# ML estimates for known or invented materials (not first-principles results)

crystal	space group	system	method	remark	result
trigonal silicon nitride	P31c	S replacing N	ML-r²SCAN with HSE06 band edges	further charges may be stable	transition level above valence band (+1/0) 4.24 eV
Ge₀.₈₇₅Si₀.₁₂₅–InSb heterointerface, coherently strained to (110)-oriented Al₀.₈₇₅Ga₀.₁₂₅As	-	-	ML-HSE06+SOC	this method failed a lab check	electron barrier from the first layer into the second -0.40 eV
triclinic In₂Cs₄S₅	P1̄	-	ML-HSE06	-	electronic permittivity 3.69
hexagonal Ir₃Ni₃Nb₂Ta	P6/mmm	-	ML-r2SCAN	-	shear modulus 121 GPa
P63/mmc Pt2Si3(10-10) on R-3m Ba3V2O8(0001)	-	-	ML-r²SCAN+rVV10	this method failed a lab check	work of separation 0.70 J/m²
1L-BiOCl/RuAl (110) interface	-	-	ML-r²SCAN+rVV10	-	unrelaxed work of separation 0.52 J/m²
monoclinic K₂SiSeS₂	C2/m	-	ML-r²SCAN+rVV10	-	electron effective mass 0.96 electron masses
trigonal NpGa₂K₂S₆	P31m	-	ML-r²SCAN+rVV10	-	estimated band gap 1.27 eV
Pm-3m NbIr3(100) on F-43m BAs(110)	-	-	ML-r²SCAN+rVV10 with HSE06 band edges	this method failed a lab check	electron barrier 1.34 eV
hexagonal Be₃Mg₃Sb₄Te₄S₈	P6̄	-	ML-HSE06	-	electronic permittivity 8.6
rhombohedral ZrBaSb₂	R3̄m	-	ML-r²SCAN+rVV10	-	plasma frequency 2.30 eV
GaAs–In₀.₃₇₅Al₀.₂₅Ga₀.₃₇₅As₀.₂₅P₀.₇₅ heterointerface, coherently strained to (001)-oriented GaAs	-	-	ML-HSE06+SOC	this method failed a lab check	hole barrier from the first layer into the second 0.45 eV
GdIrGe	Pnma	(100) surface	ML-r2SCAN	-	surface energy 1.53 J/m²
CuAu(101) on LiAlO2(100) (γ-LiAlO2 structure)	-	-	ML-r²SCAN+rVV10 with HSE06 band edges	-	electron barrier 2.82 eV
a-HfO₂ covered by Ru₃Ta, with 7 interfacial O atoms per nm²	-	-	ML-r2SCAN	a learned potential made the glass; this method failed a lab check	effective work function 4.91 eV
monoclinic Nb₂BaSb₂F₂₀	P2₁/c	-	ML-r²SCAN+rVV10	-	hole mass 34 m_e
1L-HfSe₂/TiN (100) interface	-	-	ML-r²SCAN+rVV10 with HSE06 band edges	this method failed a lab check	electron barrier 0.14 eV
amorphous Si52La36Hf12 oxide	-	-	ML-r2SCAN	a learned potential made the glass	static dielectric constant 12.3
hexagonal lanthanum	P6₃/mmc	single silicon impurity atom	ML-r2SCAN	-	heat of solution from its element -1.04 eV
SrNi2In9	P6/mmm	(21-31) surface	an ML model of the study of adsorption in HSE06 (starting from r²SCAN+rVV10's structures)	-	adsorption energy of S by HSE06 -1.25 eV
orthorhombic Ga₂Sr₂S₅	Pbca	(010)-oriented surface	ML-r2SCAN	-	ionization energy 4.57 eV
monoclinic SnTi₂O₆	C2/c	-	ML-HSE06	-	electronic permittivity 4.93
Cl dissolved in Al at 500 K	-	-	ML-r2SCAN	-	free energy of segregation to grain boundaries -1.42 eV
interface between a-B₀.₆Ti₀.₄O₁.₂₄N₀.₃₁ and 4H-SiC	-	-	ML-r²SCAN with hybrid band edges	a learned potential made the glass; this method failed a lab check	electron barrier 0.34 eV